Neural-network predictions for materials that may not exist (not first-principles results):

Task: estimate the ML-r2SCAN meta-GGA result for the (0001) surface plane of rhombohedral AcZn₂Ga (R3̄m).
Answer: surface energy 1.09 J/m²

Q: What does ML-r2SCAN meta-GGA give for the (211) surface plane of cubic Ag₃W (Fm3̄m)?
A: The surface energy is 1.27 J/m².

Q: What does ML-r2SCAN+rVV10 give for the (101̄1) surface plane of hexagonal NaBaLuH₆ (P6̄m2)?
A: The surface energy is 0.63 J/m².

Task: estimate the ML-r2SCAN meta-GGA result for the (101̄) surface plane of monoclinic Ba₃Sr₉Bi₄I₄S₈ (C2/m).
Answer: surface energy 0.35 J/m²

Task: estimate the ML-r2SCAN meta-GGA result for the (0001) surface plane of hexagonal TiVAl₄B₁₂ (P6mm).
Answer: surface energy 1.50 J/m²

Q: What does ML-r2SCAN meta-GGA give for the (013) surface of Ni3OsTe2 (Pnma)?
A: The surface energy is 0.47 J/m².

Q: What does ML-r2SCAN meta-GGA give for the (010) surface plane of orthorhombic Al₁₄Ga₆GeBi₂Au₇ (Imm2)?
A: The surface energy is 0.75 J/m².

Task: estimate the ML-r2SCAN meta-GGA result for the (0001) surface of RbNaAs (R-3m).
Answer: surface energy 0.18 J/m²

Q: What does ML-r2SCAN meta-GGA give for the (110) surface plane of orthorhombic NaZr₂N₃ (Cmc2₁)?
A: The surface energy is 1.27 J/m².

Q: What does ML-r2SCAN+rVV10 give for the (011̄5) surface plane of rhombohedral Be₁₅CrS₁₆ (R3m)?
A: The surface energy is 0.94 J/m².

Q: What does ML-r2SCAN meta-GGA give for the (101) surface plane of tetragonal MnFe₃Si₃N (P4mm)?
A: The surface energy is 1.80 J/m².

Task: estimate the ML-r2SCAN meta-GGA result for the (301) surface plane of orthorhombic LaSiS₂F (Pca2₁).
Answer: surface energy 0.49 J/m²

Q: What does ML-r2SCAN meta-GGA give for the (131) surface plane of orthorhombic TaCrMo₄ (Cmmm)?
A: The surface energy is 2.96 J/m².

Task: estimate the ML-r2SCAN+U result for the (101̄1) surface plane of rhombohedral As₂Cr₂O₁₁ (R3̄m).
Answer: surface energy 0.39 J/m²

Q: What does ML-r2SCAN meta-GGA give for the (103̄) surface plane of monoclinic Ag₃InHfO₅ (P2₁/m)?
A: The surface energy is 0.79 J/m².

Task: estimate the ML-r2SCAN+rVV10 result for the (401̄) surface plane of monoclinic K₂MnRh₂S₆ (C2/m).
Answer: surface energy 0.65 J/m²